Estimated by a model fitted to DFT

Calculations on phosphorus on the oxygen site beside manganese at a hafnium site in monoclinic HfO2 with ML-HSE06 (remark: shallow levels aren't counted) yield a transition level below conduction band (+7/+6) of 5.47 eV.